Estimates, from a fitted model

For each compound: ML-estimated thermal conductivity k [W/(cm K)]; ML-estimated bulk modulus [GPa]
Cu3NbS3.8O0.2 = 0.0332 42.9
SrLi4BeSiP4 = 0.0301 53
Cs4NiS6H6 = 0.0077 15.4
Li$_2$SiP$_2$ = 0.067 51
VMg$_2$P$_2$ = 0.0433 78
Li$_{0.7}$Ag$_{0.3}$InSe$_2$ = 0.0159 37.9
Rb$_2$BaI$_2$Br$_2$ = 0.0061 14.7
Rh$_3$Ga$_5$O$_{12}$ = 0.066 214
In$_2$Ru = 0.0433 127
CsSbH$_4$ = 0.0152 8.6
TmOSb = 0.156 77
Sr5Ga2Bi6 = 0.0072 36.8
monoclinic InTaS$_4$ (C2/m, #12) = 0.0194 41.8
AlCu3Sb3 = 0.249 69
Ru$_2$O$_3$ = 0.260 275
cubic Ca$_{2.958}$Mn$_{0.003}$Fe$_{0.099}$Al$_{1.94}$Si$_3$O$_{11.96}$S$_{0.04}$ (Ia$\bar{3}$d, #230) = 0.066 168